Approximate values: calculated results with some random noise added.

As for B on Ge's site next to N on Ge's site in diamond-cubic Ge (Fd-3m), the metastable transition level below conduction band (-2/-3) with approximate hybrid DFT (HSE06) comes out at 0.28 eV.
The approximate DFT (r2SCAN) migration barrier (along [0 1 0]) for interstitial Ni (Ni<sub>i</sub>) diffusion in orthorhombic yttrium trifluoride (charge state 0) is 1.08 eV.
Next is a (10-12) grain boundary in Ru, second form, with C in hole 3 and C for its roomy atom, where approximate r2SCAN (VASP, on a learned potential's structure, cutoff ev: 450, mesh ang: 32, semicore: True) puts the segregation energy per defect at -0.20 eV.
For the Cr<sub>i</sub>–B<sub>Si</sub> pair in diamond cubic silicon, the binding energy (positive if they attract) (between neutral defects) at the approximate hybrid DFT (HSE06) level of theory is about 1.6 eV.
With the approximate hybrid DFT (HSE06) functional, the binding energy (positive if they attract) (Fermi level at the conduction band's bottom) for the Si<sub>B</sub>–Be<sub>B</sub> pair in c-boron nitride works out to about 0.7 eV.
Approximate HSE06 + spin-orbit coupling hole barrier from the first layer into the second for the junction between Hg<sub>x</sub>Mg<sub>1−x</sub>Se (x = 0.0625) and MgS<sub>1−x</sub>Se<sub>x</sub> (x = 0.75) on InP(001): 0.32 eV.
As for Sc migration by the vacancy mechanism in InP (F-43m, zinc-blende, on In's site, paired with a vacancy of In, charge -3), the top of the highest hop in which the guest moves with approximate hybrid DFT (HSE06) comes out at about 0.87 eV.
